Values estimated by a neural network for possibly hypothetical materials (not calculations):

rhombohedral Bi2Se2S (R3m) was studied in ML-HSE06, where its predicted energy gap equals 1.02 eV. Mg5Al4Fe7Pd5 (C2) was studied in ML-r2SCAN, where its ωp equals 3.21 eV. Within ML-HSE06, on the structure from r2SCAN+U, monoclinic Nb2VO4 (Cm) is found to have a high-frequency dielectric constant (HSE06) of 8.7. A Te-on-Hg antisite in monoclinic ordered Zn0.1Cd0.15Hg0.75Te (Pm) was studied in ML-r2SCAN+rVV10 with HSE06 band edges (remark: further charges may be stable), where its transition level ε(0/+) measured from the VBM equals 0.16 eV. Within ML-r2SCAN+rVV10, monoclinic RbCu3Se2 (C2) is found to have a hole effective mass of 0.79 m₀. Within ML-HSE06, triclinic GdHf7HO15 (P1) is found to have a predicted energy gap of 5.60 eV. Within ML-r2SCAN+rVV10, AlSiZrHfOxNy glass (Al:Si:Zr:Hf = 53:26:14:7, O:N = 82:18) (remark: a learned potential made the glass) is found to have a formation energy E_f of -2.86 eV atom⁻¹. a (111)-oriented cubic Co2IrGa surface (Fm-3m) was studied in ML-r2SCAN, where its work function φ equals 4.73 eV. orthorhombic Sc2PoS2 (Immm) was studied in ML-r2SCAN+rVV10, where its formation enthalpy equals -1.84 eV atom⁻¹. NASICON-type CsZr2(PO4)3 was studied in ML-r2SCAN, where its electronic dielectric permittivity εel (r2SCAN meta-GGA) equals 2.94. Within ML-r2SCAN+rVV10, RbCdBrCl2 (P4/mmm) is found to have a formation enthalpy of -1.66 eV atom⁻¹. Within ML-r2SCAN+rVV10, averaged at 300 K, monoclinic C19H13ClO (Pc) is found to have an average hole effective mass of 7.3 m₀. Within ML-r2SCAN, crystalline W3Tc/amorphous HfSiO4, with 2 interfacial O atoms per nm² (remark: a learned potential made the glass; this method failed a lab check) is found to have an effective work function of 4.52 eV. Within ML-r2SCAN, SiSrOxNy glass (Si:Sr = 75:25, O:N = 89:11) (remark: a learned potential made the glass) is found to have a static dielectric constant of 7.03. Mg8V3Cu2Au24 (R-3m) was studied in ML-r2SCAN, where its formation enthalpy equals -0.33 eV atom⁻¹. amorphous Si78Ta18P4 oxide was studied in ML-r2SCAN (remark: a learned potential made the glass), where its static dielectric constant equals 5.24. Within ML-r2SCAN+U, a (331)-oriented cubic Rb2NiF6 surface (Fm-3m) (from the bulk band edges) is found to have an ionization potential (IP) of 9.01 eV. a (001)-oriented monoclinic Ni3Pt2B2 surface (C2/c) was studied in an ML model of the study of adsorption in HSE06 (starting from r2SCAN's structures), where its OH adsorption energy (HSE06) equals -0.10 eV. rhombohedral Zn(NO3)2 (R-3) was studied in ML-r2SCAN, where its CBM effective mass equals 6.4 m₀. Within ML-HSE06+SOC, AlAs0.5Sb0.5/Zn0.375Cd0.625Se on InP(001) (remark: this method failed a lab check) is found to have a VBO (first layer relative to the second layer) of 0.93 eV. Within ML-HSE06, Cu at an interstitial site in orthorhombic Ga4SnS7 (Pmn21) (remark: further charges may be stable) is found to have a transition level ε(0/+) measured from the VBM of 2.61 eV. PdTe2 on InAs(110) was studied in ML-r2SCAN, where its energy per unit interface area equals 0.54 J m⁻². hexagonal Pt6Si2H (P-62m) was studied in ML-PBEsol, where its bulk resistivity at room temperature equals 27.1 μΩ-cm. Within ML-r2SCAN, Fe3ReNi3Ag3 (P3) is found to have a compression modulus of 156 GPa.